# Approximate values from a learned model for real and hypothetical materials (not first-principles results)

Calculations on amorphous Si42Mg42Al11Ti5 oxide with ML-HSE (remark: a learned potential made the glass) yield a predicted bandgap energy with band tails included of 4.78 eV. Calculations on As12Se81Si7 glass with ML-r²SCAN+D3 (remark: a learned potential made the glass) yield a predicted bandgap without tail states of 1.71 eV. With ML-HSE, we obtain for Si0.64Sc0.25Ti0.11O1.875 glass (remark: a learned potential made the glass) a predicted bandgap energy with band tails included of 4.80 eV. With ML-HSE, we obtain for amorphous Si48Y39Ti13 oxide (remark: a learned potential made the glass) a predicted bandgap energy with band tails included of 4.70 eV. With ML-r²SCAN, we obtain for Ti0.63Ge0.37OxNy glass (N/(N+O) = 0.3) (remark: a learned potential made the glass) a predicted bandgap energy with band tails included of 2.14 eV. Calculations on Ta0.59Si0.29Y0.12OxNy glass (N/(N+O) = 0.06) with ML-HSE (remark: a learned potential made the glass) yield a predicted bandgap energy with band tails included of 4.33 eV. With ML-HSE, we obtain for Sb13Se29Te58 glass (remark: a learned potential made the glass) a predicted bandgap without tail states of 1.22 eV. With ML-HSE, we obtain for amorphous As10Ge7Ga11Te72 (remark: a learned potential made the glass) a predicted bandgap without tail states of 1.28 eV. Calculations on Si0.53Ta0.25La0.22O2.015 glass with ML-HSE (remark: a learned potential made the glass) yield a predicted bandgap energy with band tails included of 5.33 eV. With ML-r²SCAN+D3, we obtain for amorphous Sb7Ge3Se67S23 (remark: a learned potential made the glass) a predicted bandgap without tail states of 1.58 eV. With ML-r²SCAN+D3, we obtain for Ge24S54Te22 glass (remark: a learned potential made the glass) a predicted bandgap without tail states of 1.70 eV. Calculations on Ti0.42Si0.34Mg0.24OxNy glass (N/(N+O) = 0.4) with ML-HSE (remark: a learned potential made the glass) yield a predicted bandgap energy with band tails included of 3.03 eV. With ML-r²SCAN, we obtain for amorphous Si60Sc35Y5 oxynitride with 39% N (remark: a learned potential made the glass) a predicted bandgap energy with band tails included of 3.15 eV. Calculations on S12Sb19Se60Si9 glass with ML-HSE (remark: a learned potential made the glass) yield a predicted bandgap without tail states of 1.97 eV. Calculations on amorphous Ge15As20Te65 with ML-HSE (remark: a learned potential made the glass) yield a predicted bandgap without tail states of 1.32 eV. With ML-HSE, we obtain for amorphous Ge20As11Ga23Se33S13 (remark: a learned potential made the glass) a predicted bandgap without tail states of 2.14 eV. With ML-r²SCAN, we obtain for Si0.58Ta0.38Al0.04O2.17 glass (remark: a learned potential made the glass) a predicted bandgap energy with band tails included of 3.96 eV. With ML-r²SCAN+D3, we obtain for Ge34Se51Si15 glass (remark: a learned potential made the glass) a predicted bandgap without tail states of 1.60 eV. With ML-HSE, we obtain for Ga9Sb46Se34Te11 glass (remark: a learned potential made the glass) a predicted bandgap without tail states of 1.47 eV. With ML-r²SCAN, we obtain for Al0.4La0.27Si0.25Sr0.08O1.585 glass (remark: a learned potential made the glass) a predicted bandgap energy with band tails included of 4.32 eV. Calculations on As21S70Sb9 glass with ML-r²SCAN+D3 (remark: a learned potential made the glass) yield a predicted bandgap without tail states of 1.88 eV. Calculations on amorphous As51Al49 oxide with ML-HSE (remark: a learned potential made the glass) yield a predicted bandgap energy with band tails included of 4.78 eV. Calculations on As34S31Se22Si13 glass with ML-HSE (remark: a learned potential made the glass) yield a predicted bandgap without tail states of 2.57 eV. Calculations on amorphous As75Te25 with ML-HSE (remark: a learned potential made the glass) yield a predicted bandgap without tail states of 1.46 eV.